# Predictions of a model fitted to DFT for materials that may not exist

ML-r2SCAN run on Pd2InF7 (space group C2221), In and Pd on each other's sites, charge: 0 finished: energy to exchange two nearby atoms = 1.3 eV
ML-r2SCAN run on Au3YBa2O6 (space group P4/mmm), Ba_Y–Y_Ba double antisite, charge: 0 finished: energy to exchange two nearby atoms = 2.0 eV
ML-r2SCAN run on SrSi2O5 (space group P-1), Sr_Si–Si_Sr double antisite, charge: 0 finished: energy to exchange two nearby atoms = 6.5 eV
ML-r2SCAN run on Pd2W (space group Immm), Pd_W–W_Pd double antisite, charge: 0 finished: energy to exchange two nearby atoms = 0.9 eV
ML-r2SCAN run on AgMn3Ba2Ge4 (space group P-4m2), Ag_Ge–Ge_Ag double antisite, charge: 0 finished: energy to exchange two nearby atoms = 0.3 eV
ML-r2SCAN+rVV10 run on MgBe4Te5 (space group P3m1), Mg_Be–Be_Mg double antisite, charge: 0 finished: energy to exchange two nearby atoms = -0.2 eV
ML-r2SCAN+rVV10 run on Sr5Na2RbGeP3 (space group P1), Sr_Ge–Ge_Sr double antisite, charge: 0 finished: energy to exchange two nearby atoms = 3.7 eV
ML-r2SCAN run on PdCaGe (space group Pnma), Pd_Ge–Ge_Pd double antisite, charge: 0 finished: energy to exchange two nearby atoms = 1.1 eV
ML-r2SCAN run on VCa2N3 (space group Cmce), paired Ca-on-V and V-on-Ca antisites, charge: 0 finished: energy to exchange two nearby atoms = 5.2 eV
ML-r2SCAN run on CrGe4Mo2N9 (space group C2/m), Ge_Mo–Mo_Ge double antisite, charge: 0 finished: energy to exchange two nearby atoms = 2.1 eV
ML-r2SCAN run on ordered Mo0.25W0.75Rh (space group Pm-3m), Mo_Rh–Rh_Mo double antisite, charge: 0 finished: energy to exchange two nearby atoms = 0.4 eV
ML-r2SCAN run on Al2Ru3Si2 (space group I4/mmm), Ru_Si–Si_Ru double antisite, charge: 0 finished: energy to exchange two nearby atoms = 3.1 eV
ML-r2SCAN run on MgS2 (space group Pa-3), S_Mg–Mg_S double antisite, charge: 0 finished: energy to exchange two nearby atoms = 5.8 eV
ML-r2SCAN run on Ba9Ca3Y3ScRh4 (space group Cm), Rh and Ba on each other's sites, charge: 0 finished: energy to exchange two nearby atoms = 2.7 eV
ML-r2SCAN+rVV10 run on Sb2Se (space group P-3m1), Sb_Se–Se_Sb double antisite, charge: 0 finished: energy to exchange two nearby atoms = 0.2 eV
ML-r2SCAN run on C18H18ClNO (space group P-1), H_Cl–Cl_H double antisite, charge: 0 finished: energy to exchange two nearby atoms = 1.3 eV
ML-r2SCAN run on Cu4Zn3U3 (space group I-43d), Cu_U–U_Cu double antisite, charge: 0 finished: energy to exchange two nearby atoms = 1.9 eV
ML-r2SCAN run on ordered Al0.25Ga1.75Co (space group F-43m), Ga_Co–Co_Ga double antisite, charge: 0 finished: energy to exchange two nearby atoms = 1.2 eV
ML-r2SCAN run on Co2Ta (space group Fd-3m), Co_Ta–Ta_Co double antisite, charge: 0 finished: energy to exchange two nearby atoms = 0.9 eV
ML-r2SCAN run on HfCaO3 (space group Pnma), Ca_Hf–Hf_Ca double antisite, charge: 0 finished: energy to exchange two nearby atoms = 2.2 eV
ML-r2SCAN run on TiTh3O8 (space group I-42m), Ti_Th–Th_Ti double antisite, charge: 0 finished: energy to exchange two nearby atoms = 2.0 eV
ML-r2SCAN run on Zr4TcNi4Pd2Rh3 (space group P4/mbm), Pd and Ni on each other's sites, charge: 0 finished: energy to exchange two nearby atoms = 0.0 eV
ML-r2SCAN run on Hf4YCo4 (space group I4/m), Hf and Y on each other's sites, charge: 0 finished: energy to exchange two nearby atoms = 0.6 eV
ML-r2SCAN run on Ru2Si (space group Pnma), Ru_Si–Si_Ru double antisite, charge: 0 finished: energy to exchange two nearby atoms = 1.6 eV
ML-r2SCAN run on WRu3TaY6La6 (space group C2/m), Y_Ru–Ru_Y double antisite, charge: 0 finished: energy to exchange two nearby atoms = 2.1 eV
ML-r2SCAN run on Zn3YCa2Si9 (space group C2/m), Zn_Si–Si_Zn double antisite, charge: 0 finished: energy to exchange two nearby atoms = 0.3 eV
ML-r2SCAN run on SnNiBa (space group Pnma), Ni_Sn–Sn_Ni double antisite, charge: 0 finished: energy to exchange two nearby atoms = 1.9 eV
ML-r2SCAN+rVV10 run on MgSiGe3Bi2S3 (space group P-4), Bi_Ge–Ge_Bi double antisite, charge: 0 finished: energy to exchange two nearby atoms = 0.5 eV
ML-r2SCAN run on Ca2VO4Br (space group Pbcm), Ca and V on each other's sites, charge: 0 finished: energy to exchange two nearby atoms = 5.5 eV
ML-r2SCAN run on PtYbGe2 (space group Immm), Pt_Yb–Yb_Pt double antisite, charge: 0 finished: energy to exchange two nearby atoms = 3.2 eV
ML-r2SCAN run on RuMo3V2 (space group I41/amd), Mo_Ru–Ru_Mo double antisite, charge: 0 finished: energy to exchange two nearby atoms = 0.0 eV
ML-r2SCAN run on CaPdPt (space group Imma), Pt and Pd on each other's sites, charge: 0 finished: energy to exchange two nearby atoms = 0.6 eV